Machine-learning estimates, not calculations

## Pnma SrCaGe(001) deposited on R-3m RbHoSe2(11-20)
estimated r2SCAN+rVV10 results
separation work: 0.84 J/m^2

## Pm-3m YbHg(111) on Cmcm CaTi2O4(010)
estimated r2SCAN+rVV10 results
separation work: 1.81 J/m^2

## R-3m CdCN2(01-12) deposited on P2/c InTaO4(010)
estimated r2SCAN+rVV10 results
separation work: 1.06 J/m^2

## Fm-3m BaS(100) deposited on Pn-3m Ag2O(110)
estimated r2SCAN+rVV10 results
separation work: 1.22 J/m^2

## Pm-3m RuAl(100) deposited on Pm-3n Mo3Si(100)
estimated r2SCAN+rVV10 results
separation work: 6.01 J/m^2

## Ni(111) in contact with Ti-ended Mn5Si3-structured Ti5Si3(10−11)
estimated r2SCAN+rVV10 results
remark: this method has passed no lab check, and failed one on pairs that react
ideal work of separation (W_sep): 4.28 J/m^2

## Fm-3m Ca(110) deposited on P63/mmc Ti(10-11)
estimated r2SCAN+rVV10 results
separation work: 1.75 J/m^2

## P63/mmc Ta2GaC(0001) deposited on Pm-3m LaMg(110)
estimated r2SCAN+rVV10 results
separation work: 3.06 J/m^2

## Fm-3m LaS(100) deposited on Pm-3m YZn(100)
estimated r2SCAN+rVV10 results
separation work: 1.39 J/m^2

## La(001) in contact with rutile-structured MgF2(100)
estimated r2SCAN+rVV10 results
remark: this method failed a lab check: a work of adhesion's change between two substrates
ideal work of separation (W_sep): 0.51 J/m^2

## Pm-3m LaCd(110) deposited on Pm-3m ZrIr3(111)
estimated r2SCAN+rVV10 results
separation work: 3.27 J/m^2

## Fm-3m Au(110) deposited on P2/c ZnWO4(010)
estimated r2SCAN+rVV10 results
remark: this method failed a lab check: work of separation
separation work: 0.68 J/m^2

## Pm-3m PrB6(111) deposited on Pm-3m SrTl(111)
estimated r2SCAN+rVV10 results
separation work: 1.5 J/m^2

## Pb(001) in contact with ζ-Fe2N-structured W2C(101)
estimated r2SCAN+rVV10 results
remark: this method has passed no lab check, and failed one on pairs that react
ideal work of separation (W_sep): 1.96 J/m^2

## P-4m2 Si3Ge(112) [diamond structure (110)] on Pm-3m PbTiO3(110)
estimated r2SCAN+rVV10 results
separation work: 2.16 J/m^2

## Cmcm Pd3Te2(021) on P6/mmm SrPd5(10-10)
estimated r2SCAN+rVV10 results
separation work: 2.48 J/m^2